These calculated values have been blurred a little, so none is exact

cubic Y2O3, Si occupying one Y site as a nearest neighbour of Ge on the Y sublattice by approximate HSE06 (remark: the host may rearrange around Ge_Y–Si_Y(+4)) => thermodynamic charge transition level (+4/+3) from the valence band 0.43 eV